* tetragonal TiPd₄Mg₂Sn in P4/mmm, No. 123: ML-r2SCAN product of resistivity and mean free path 13.2 ×10⁻¹⁶ Ω m²
* LaMn2Al in R-3m: ML-r2SCAN product of resistivity and mean free path 29.8 ×10⁻¹⁶ Ω m²